Neural-network predictions for materials that may not exist:

compound & space group & case & method & remark & donor level (0/+) above E$_v$ [eV] \\
\hline
GaAlO$_3$ & #33 & $\mathrm{Si_{Ga}}$ defect & ML-HSE06 & further charges may be stable & 5.22 \\
CaZrN$_2$ & #166 & $\mathrm{V_{Ca}}$ defect & ML-HSE06 & further charges may be stable & 0.14 \\
ZnPdF$_6$ & #148 & $\mathrm{S_{F}}$ defect & ML-r2SCAN with HSE06 band edges & further charges may be stable & 1.86 \\
SrSiN$_2$ & #14 & $\mathrm{Ga_{N}}$ defect & ML-r2SCAN with HSE06 band edges & further charges may be stable & 1.47 \\